Estimates from a network trained on simulations for possibly hypothetical materials:

FeNi3(110) [Pm-3m] covered by ScSi(010) [Cmcm], coincidence cell 2 by ML-r2SCAN+rVV10 (remark: this method failed a lab check) => W_sep 3.7 J/m²
Li3NdV2O8 (space group P4332) by ML-r2SCAN => incompressibility 76 GPa
V2CuGe3As2O14 (space group R3m, rhombohedral) by ML-r2SCAN+U => shear modulus G 54 GPa
Cs2Cu2SiSe4 (space group Ibam, orthorhombic) by ML-HSE06 => predicted E_g 2.7 eV